Calculated results with some random noise added

C (space group Fd-3m), Sn on C's site next to a vacancy of C / approximate HSE06 hybrid DFT / pair binding energy for Sn_C⁰ + V_C⁻² -> (Sn_C–V_C)⁻² (> 0 is attractive) 10.97 eV
hafnium zirconate (HfZrO₄) (space group Pc), tantalum–fluorine defect pair (Ta_Hf–F_O), an ordered alloy / approximate HSE06 hybrid DFT / pair binding energy for F_O⁺¹ + Ta_Hf⁺¹ -> (F_O–Ta_Hf)⁺² (> 0 is attractive) 0.07 eV
alpha-quartz silicon(IV) oxide (space group P3₂21), magnesium–hafnium defect pair (Mg_Si–Hf_Si) / approximate HSE06 hybrid DFT (remark: the host may rearrange around Hf_Si–Mg_Si(0); the host may rearrange around Mg_Si(0)) / pair binding energy for Hf_Si⁰ + Mg_Si⁰ -> (Hf_Si–Mg_Si)⁰ (> 0 is attractive) 1.78 eV
beta-gallium sesquioxide (space group C2/m), vacancy–nitrogen defect pair (V_Ga–N_O) / approximate HSE06 hybrid DFT (remark: N_O–v_Ga can rearrange into a lower defect; v_Ga can rearrange into a lower defect) / pair binding energy for N_O⁰ + V_Ga⁻³ -> (N_O–V_Ga)⁻³ (> 0 is attractive) -0.5 eV
monoclinic hafnium(IV) oxide (space group P2₁/c), tungsten–lutetium defect pair (W_Hf–Lu_Hf) / approximate HSE06 hybrid DFT (remark: some electrons of W_Hf(-3) may be the host's own) / pair binding energy for Fermi level at the conduction band minimum (> 0 is attractive) -0.73 eV
rutile germanium(IV) oxide, silicon–arsenic defect pair (Si_Ge–As_Ge) / approximate HSE06 hybrid DFT / pair binding energy for As_Ge⁺¹ + Si_Ge⁰ -> (As_Ge–Si_Ge)⁺¹ (> 0 is attractive) 0.15 eV
monoclinic ZrO2 (space group P21/c), Sc on Zr's site next to Si on Zr's site / approximate HSE06 hybrid DFT / pair binding energy for Sc_Zr⁻¹ + Si_Zr⁰ -> (Sc_Zr–Si_Zr)⁻¹ (> 0 is attractive) 0.14 eV
wurtzite gallium mononitride, gallium–arsenic defect pair (Gaᵢ–As_N) / approximate HSE06 hybrid DFT / pair binding energy for Fermi level at the conduction band minimum (> 0 is attractive) 0.16 eV
diamond-cubic germanium, bismuth–vacancy pair (E center) (V_Ge–Bi_Ge) / approximate HSE06 hybrid DFT / pair binding energy for Bi_Ge⁺¹ + V_Ge⁻¹ -> (Bi_Ge–V_Ge)⁰ (> 0 is attractive) 1.48 eV
cubic boron monoarsenide (space group F4̄3m), silicon–beryllium defect pair (Si_B–Be_B) / approximate HSE06 hybrid DFT / pair binding energy for neutral pair from neutral constituents (> 0 is attractive) 2.23 eV
rutile tin(IV) oxide (space group P4₂/mnm), fluorine–aluminum defect pair (F_O–Al_Sn) / approximate HSE06 hybrid DFT / pair binding energy for Fermi level at the conduction band minimum (> 0 is attractive) 0.95 eV
α-Al2O3 (space group R-3c), Zn on Al's site next to a vacancy of O / approximate HSE06 hybrid DFT / pair binding energy for Zn_Al⁻¹ + V_O⁰ -> (Zn_Al–V_O)⁻¹ (> 0 is attractive) 0.96 eV
zinc-blende SiGe (space group F4̄3m), oxygen–arsenic defect pair (Oᵢ–As_Si), an ordered alloy / approximate HSE06 hybrid DFT (remark: As_Si–O_i(+1) can rearrange into a lower defect) / pair binding energy for Fermi level at the valence band maximum (> 0 is attractive) 0.39 eV
4H-carborundum (space group P6₃mc), hydrogen–chlorine defect pair (Hᵢ–Cl_C) / approximate HSE06 hybrid DFT / pair binding energy for Cl_C⁰ + Hᵢ⁻¹ -> (Cl_C–Hᵢ)⁻¹ (> 0 is attractive) 1.11 eV
rock-salt magnesium monoxide, hydrogen–sodium defect pair (Hᵢ–Na_Mg) / approximate HSE06 hybrid DFT / pair binding energy for Na_Mg⁻¹ + Hᵢ⁻¹ -> (Na_Mg–Hᵢ)⁻² (> 0 is attractive) -0.26 eV
wurtzite zinc monoxide (space group P6₃mc), magnesium–magnesium defect pair (Mg_Zn–Mg_Zn) / approximate HSE06 hybrid DFT / pair binding energy for neutral pair from neutral constituents (> 0 is attractive) 0.13 eV